formula, symmetry, method, hole density of states mass [m_e]
C35Cl30BrFN4O4, P1, ML-r²SCAN+rVV10, 8.8
Sb5H5N6NaO, P2_1/c, ML-r²SCAN+rVV10, 2.24
PdCu3Cl8, C2/m, ML-r²SCAN+rVV10, 6.7
CoZrO3, Pnma, ML-r²SCAN+U, 8.4